# Output of a DFT surrogate for known or invented materials

With ML-HSE06, we obtain for substitutional nickel on the silver site (Ni_Ag) in BaLiAgSnSe4 [Ama2] (remark: further charges may be stable) a transition level above valence band (0/-1) of 1.96 eV.
Calculations on dilute-limit Cr incorporation in Ti [P6_3/mmc] with ML-r2SCAN yield a heat of solution from its element of 0.58 eV.
With ML-r2SCAN, we obtain for Zr3Co4Si4 [I4/mmm] (remark: without LO-TO splitting) a top optical phonon of 453 cm⁻¹.
With ML-r2SCAN+rVV10, we obtain for LiMgSi3As5 [Pna21] (at 300 K) an isotopically pure lattice thermal conductivity of 9.5 W/(m K).